Compound & Symmetry & Theory & Electronic part of the polarisability (α_el) [Å³ per formula unit] \\
\hline
C22H24N4O4Zn & P-1 & ML-r2SCAN and r2SCAN+rVV10 & 42.7 \\
CdCl2 & #137 & ML-HSE06 & 7.6 \\
CuAlSnS4 & Imma & ML-HSE06 & 21.2 \\
BaCuV2O7 & #2 & ML-r2SCAN and HSE06 & 17.6 \\
Sr2Nb2O7 & #12 & ML-HSE06 & 19.1 \\
NH4Au(SCN)2 & #15 & ML-r2SCAN and r2SCAN+rVV10 & 19.2 \\
TlIn3Se5 & #12 & ML-r²SCAN & 43.6 \\
CsYbGeI3Br2 & #62 & ML-HSE06 & 34.7 \\
CuVSiO5 & #15 & ML-HSE06 & 13.1 \\
Na2Al2In2Mo4O19 & C2/c & ML-HSE06 & 38.3 \\
Sr3ZrO5 & #62 & ML-r²SCAN & 16.4 \\
BaNiP2O7 & #2 & ML-HSE06 & 12.9 \\
HfTeS4 & #10 & ML-HSE06 & 25.5 \\
Cs3Nb3O6(AlO3)2 & #157 & ML-r²SCAN & 38.4 \\
Ga2Te4S3O9 & R3 & ML-r²SCAN & 43.2 \\
Ca18Sc3Ge3N19 & #115 & ML-HSE06 & 71 \\
Sr6ZnSn(BO3)6 & #148 & ML-r²SCAN & 38.4 \\
Ge(SeO3)2 & #14 & ML-HSE06 & 12.7 \\
C7H9N3O4 & #2 & ML-r2SCAN and r2SCAN+rVV10 & 19.2 \\
LiFeCl3 & #62 & ML-HSE06 & 9.8 \\
Li3PaO4 & #139 & ML-HSE06 & 9.5 \\
Ni(C4H4N2)(SCN) & #4 & ML-HSE06 & 18.0 \\
SrIn2O4 & #227 & ML-r²SCAN & 12.0 \\
CoRh2Se4 & Fd-3m & ML-HSE06 & 27.0 \\
Sr3CaSb2O9 & C2/c & ML-r2SCAN+U and HSE06 & 22.8 \\
Na(SeO3)F & #11 & ML-HSE06 & 5.94 \\
Mg2(PO4)Cl & #33 & ML-HSE06 & 8.8 \\
Pb2UPdO8 & #14 & ML-HSE06 & 25.2 \\
RbHTeOF4 & #4 & ML-r²SCAN & 9.1 \\
BiP3O9 & Cc & ML-r²SCAN & 17.0 \\
Ba2CaSnSe4 & #28 & ML-r2SCAN and r2SCAN+rVV10 & 39.4 \\
Cs2LiTiF6 & #12 & ML-r2SCAN+U and HSE06 & 11.7 \\